Estimates, from a fitted model

Columns: ML-estimated direct energy gap [electron volts]; ML-estimated average atomic volume [Å³ per atom]; ML-estimated formation enthalpy [eV/atom]
N0.8Li0.2Cl is 4.01 21.8 -0.28
ScBiMo2O8 is 2.64 13.45 -2.3
Al0.75Fe1.25O3 is 2.48 10.02 -2.4
LaAg3Si3Cu5S14 is 2.58 19.88 -0.69
TiSI is 1.09 25.9 -1.3
DyGa3Br12 is 4.40 33.6 -1.3
PbS6Te10 is 1.04 29.6 -0.03
Sn0.75Ge0.26Te is 0.16 30.8 -0.30